Learned estimates of DFT results for possibly hypothetical materials (not calculations).

ML-r2SCAN predicts that the Pt–Pd antisite pair in Sc4Pd3Pt (space group R-3m, no. 166) (charge: 0) has an energy to exchange two nearby atoms of 0.02 eV.
ML-r2SCAN predicts that Mg and Ru on each other's sites in MgRu2O5 (space group Pbam) (charge: 0) has an energy to exchange two nearby atoms of 1.17 eV.
ML-r2SCAN gives Mg and Sr on each other's sites in SrMgGe (space group Pnma) (charge: 0) an energy to exchange two nearby atoms of 1.68 eV.
ML-r2SCAN gives the Ge–Ga antisite pair in Ir2GaGe (space group Fm-3m, no. 225) (charge: 0) an energy to exchange two nearby atoms of 0.06 eV.